Surrogate-model predictions

Crystal & Symmetry & System & Method & Result \\
\hline
In2O3 & Ia-3 & Re_int in the +3 charge state, bixbyite & ML-predicted r2SCAN & hopping barrier for long-range diffusion 2.05 eV \\
4H-SiC & - & 0 state of the Fe_Si–V_Si complex & ML-estimated HSE06 & diffusion barrier 5.08 eV \\
BAs & - & interstitial Cr with charge +2, zinc-blende & ML-r2SCAN & migration barrier 2.15 eV \\
monoclinic ZrO2 & - & interstitial C atoms, q = 0 & estimated r2SCAN & hopping barrier for long-range diffusion 2.04 eV \\